formula & symmetry & case & method & defect formation energy [eV] \\
\hline
VFeLiSe3 & P21/m & neutral Se vacancy (Vac_{Se}), Se-rich growth conditions & ML-r2SCAN meta-GGA & 2.39 \\
Al2DyPBr6 & Cmcm & neutral Br vacancy (V_{Br}), Br-rich growth conditions & ML-r²SCAN+rVV10 & 3.18 \\
GaZr4C2 & P63/mmc & neutral C vacancy (V_{C}), C-rich growth conditions & ML-r2SCAN meta-GGA & 3.12 \\
Pr3Ag2GeB3S12 & P-1 & neutral S vacancy, S-rich & ML-r2SCAN meta-GGA & 1.53 \\
AlGaPdSr & P4mm & neutral Ga vacancy (V_{Ga}), Ga-rich growth conditions & ML-r2SCAN meta-GGA & 1.33 \\
CrGaTeO6 & P42nm & neutral O vacancy (V_{O}), O-rich growth conditions & ML-r2SCAN meta-GGA & 3.28 \\
Sn8O8(TeO4)(SO4)7 & C2 & neutral O vacancy, O-rich & ML-r2SCAN meta-GGA & 1.33 \\
InSr3P3 & Pnma & neutral P vacancy (V_{P}), P-rich growth conditions & ML-r2SCAN meta-GGA & 2.49 \\
ScAlO3 (scandium aluminate) & C2/m & neutral O vacancy (V_{O}), O-rich growth conditions & ML-r2SCAN meta-GGA & 6.66 \\
AlPt & R-3m & neutral Al vacancy (V_{Al}), Al-rich growth conditions & ML-r2SCAN meta-GGA & 2.80 \\
BiLaS3 & P21/c & neutral S vacancy (V_{S}), S-rich growth conditions & ML-r2SCAN meta-GGA & 1.88 \\
W5SbO20N & C2 & neutral N vacancy (V_{N}), N-rich growth conditions & ML-r²SCAN+U & 4.13 \\
CrLa2N4 & Pnma & neutral N vacancy (V_{N}), N-rich growth conditions & ML-r2SCAN meta-GGA & 2.05 \\
Sn2NiCuCo2S8 & P31m & neutral S vacancy (V_{S}), S-rich growth conditions & ML-r2SCAN meta-GGA & 1.50 \\
Cd4LiSbTe3 & R3m & neutral Te vacancy (V_{Te}), Te-rich growth conditions & ML-r²SCAN+rVV10 & 2.68 \\
PuPr2Sb3 & C2/m & neutral Sb vacancy (V_{Sb}), Sb-rich growth conditions & ML-r²SCAN+rVV10 & 3.19 \\